Machine-learning estimates for real and hypothetical materials:

tetragonal Sn₂AsSbTe₄ (space group I4̄m2, #119) by ML-r²SCAN+rVV10 → R at λ = 650 nm 70.9 %
trigonal Sc₂AuIr₆ (space group P3̄m1, #164) by ML-DFT-r2SCAN → R at λ = 650 nm 65.0 %
hexagonal Zr₄SiC₃ (space group P6₃/mmc, #194) by ML-DFT-r2SCAN → R at λ = 650 nm 52.4 %
tetragonal Ti₂Y₂Co₂InGa (space group P4̄m2, #115) by ML-DFT-r2SCAN → R at λ = 650 nm 48.8 %
ZrNbGa4Fe6 (space group Imma) by ML-DFT-r2SCAN → R at λ = 650 nm 55.5 %
trigonal Li₄CAs₂N (space group P3̄m1, #164) by ML-DFT-r2SCAN → R at λ = 650 nm 53.1 %
hexagonal HfZrZn₆ (space group P6̄m2, #187) by ML-DFT-r2SCAN → R at λ = 650 nm 53.9 %
tetragonal Co₂IrGe₂ (space group P4/mbm, #127) by ML-DFT-r2SCAN → R at λ = 650 nm 49.3 %
monoclinic Y₅HfP₆ (space group C2/m, #12) by ML-DFT-r2SCAN → R at λ = 650 nm 36.5 %
La4Ni8Ge6MoF (space group I-4) by ML-DFT-r2SCAN → R at λ = 650 nm 51.4 %
orthorhombic ZrTi₅In₆ (space group Immm, #71) by ML-DFT-r2SCAN → R at λ = 650 nm 50.6 %
Zr3NiPdSnAl3 (space group P-6) by ML-DFT-r2SCAN → R at λ = 650 nm 52.8 %
hexagonal In₈Ga₆P₆Pd₃ (space group P6₃/mmc, #194) by ML-DFT-r2SCAN → R at λ = 650 nm 58.2 %
cubic La₅Gd₂Y₃Si₅Pd₅ (space group F4̄3m, #216) by ML-DFT-r2SCAN → R at λ = 650 nm 49.7 %
CaCoZn (space group C2/m) by ML-DFT-r2SCAN → R at λ = 650 nm 55.6 %
monoclinic BaCoZnBi₂ (space group P2₁/m, #11) by ML-r²SCAN+rVV10 → R at λ = 650 nm 47.6 %